Throughout this document, values are a machine-learned model's estimates of what the named functional would produce, not calculations or measurements. Some random noise has been added.

The table lists the ML-predicted r2SCAN segregation energy (best interface site versus semiconductor bulk, negative values favour pile-up) for an interface between HfGe and SiGe(001) containing an interstitial Au atom (remark: an idealized interface) as -2.4 eV.
We consider the TaN/Si(111) interface with W at an interstitial site (remark: an idealized interface), for which the ML-predicted r2SCAN segregation energy (dopant energy at the best interface site minus that inside the semiconductor) is -0.9 eV.
The ML-predicted r2SCAN result for the best-site segregation energy of the Zn-on-Si substitution sitting between the Zr5Ge3 film and the Si(110) surface (remark: an idealized interface) is -2.10 eV.
For interstitial S where WC meets Si(111) (remark: an idealized interface), we find the ML-predicted r2SCAN dopant segregation energy to be -1.4 eV.
Q: What is the ML-predicted HSE06 binding energy (cost of moving the two defects far apart, all species neutral) for ZrSiO4 containing the Bi_Si substitutional defect and one Al atom in an interstitial position as nearest neighbours? A: about 3.4 eV.
Estimated interface segregation energy (lowest-energy interface site minus semiconductor bulk site) for an extra Fe atom between lattice sites in the interfacial region of amorphous Ta0.7Ga0.3O2.2/Si(001) (remark: an idealized interface; a learned potential made the glass) (ML-predicted r2SCAN): about -0.5 eV.
The predicted bulk-to-interface transfer energy (dopant energy at the best interface site minus that in the semiconductor) for substitutional In located at the SiGe(001)/amorphous Ti0.8Si0.2O2 boundary (remark: an idealized interface; a learned potential made the glass), using ML-predicted r2SCAN, is -0.2 eV.
When the defect formed when a single O vacancy captures the Ag_i defect in bixbyite Y2O3 is treated with ML-predicted HSE06, the defect binding energy (pair and separate parts all uncharged, positive means bound) is about 3.2 eV.
For a system consisting of the O interstitial at the interface that Ge(001) forms with Hf2Si (CuAl2 type) (remark: an idealized interface), the ML-predicted r2SCAN segregation energy per dopant atom is -2.07 eV.
Method: ML-predicted HSE06; property: binding energy; structure: a defect pair in zinc-blende ZnS with a single Si atom replacing S next to the Hf interstitial (remark: all defects neutral); value: about 5.2 eV.
ML-predicted HSE06 | interstitial N attached to a single ZnV defect in germanium | neutral-interstitial binding energy | 3.7 eV
What does ML-predicted r2SCAN give for the segregation energy (best interface site versus semiconductor bulk, negative values favour pile-up) of an extra Al atom between lattice sites at the buried interface of ErZn12-covered SiGe(110) (remark: an idealized interface)? -2.7 eV.
According to ML-predicted r2SCAN, the interfacial segregation energy (energy at the preferred interface site, taking the semiconductor interior as zero) for one Fe atom in an interstitial position at the junction of YIr2 and Ge(110) (remark: an idealized interface) equals -1.9 eV.
Note on O at an interstitial site next to one vanadium atom in place of a host Al atom in α-Al2O3 (remark: all defects neutral): pairwise binding energy with ML-predicted HSE06 is 5.4 eV.
With ML-predicted HSE06, the association energy (energy released on pairing, with all species neutral) for the Al interstitial and a single N interstitial on neighbouring sites in crystalline InGaZnO4, with Ga and Zn ordered in rows is about 3.2 eV.
Within the ML-predicted r2SCAN+rVV10 approximation, the impurity-modified work of separation for CuAu(101) on LiF(001) (rock salt structure) with an amount of O equivalent to 0.17 ML where the two meet (remark: this method failed a lab check: a work of adhesion's change between two substrates) takes the value 0.50 J/m².
The total vacancy-dopant binding energy for a dopant-vacancy complex of composition Be3SeV in silicon (remark: all defects neutral), according to ML-predicted HSE06, is 7.31 eV.
